Machine-learning estimates, not calculations

| Crystal | Symmetry | Case | Method | Remark | (−2/−3) charge transition level below the CBM [eV] |
|---|---|---|---|---|---|
| HfO2 | Pca21 | Y on Hf's site next to interstitial vanadium (V, which isn't a vacancy) | estimated HSE06 | shallow levels aren't counted | 0.51 |